Rough figures, taken from calculations and perturbed at random

[approximate HSE06] silicon, 1NN complex of P occupying one Si site with the P_Si substitutional defect: position of the +1/0 level above the VBM = 0.81 eV
[approximate HSE06] crystalline InGaZnO4, with Ga and Zn ordered in rows, extra, interstitial H atom beside Sn at an In site: binding energy associated with Sn_In(+1) + H_i(+1) → Sn_In–H_i(+2) = -0.75 eV
[approximate HSE06] SiGe, ordered as zinc blende (the real alloy is random), complex of the B_Ge substitutional defect and the Sn-on-Ge substitution at nearest-neighbour separation (remark: B_Ge–Sn_Ge(-1) can rearrange into a lower defect; Sn_Ge(0) can rearrange into a lower defect): binding energy evaluated at the conduction band's bottom = 0.08 eV
[approximate HSE06] h-BN, C on B's site next to Mg on B's site (remark: C_B–Mg_B(-2) has rearranged away from the named sites): binding energy evaluated at the conduction band's bottom = 0.97 eV
[approximate HSE06] wurtzite ZnO, nearest-neighbour pair of F occupying one O site and Ga on the Zn sublattice: binding energy (positive if they attract) (Fermi level at the conduction band's bottom) = -0.91 eV
[approximate HSE06] HfZrO4 (Pc), V_O vacancy paired with a V_Zr vacancy, an ordered alloy (remark: the host may rearrange around v_O–v_Zr(0)): transition level above valence band (0/-2) = 1.67 eV
[approximate HSE06] rutile TiO2, Al on the Ti sublattice with a single Nb atom replacing Ti as its nearest neighbour (remark: sensitive to the host's soft mode): energy lowering upon pairing, Al_Ti(+1) + Nb_Ti(+1) → Al_Ti–Nb_Ti(+2) = -0.08 eV
[approximate HSE06] bulk 2H-WSe2, V_W-H_i complex: transition level above valence band (-1/-2) = 1.21 eV